Surrogate-model predictions

Pm-3n Mo3Ga(110) on Fm-3m K2SnCl6(110)
functional: ML-estimated r2SCAN+rVV10
remark: this method failed a lab check: work of separation
W_sep: 1.78 J m-2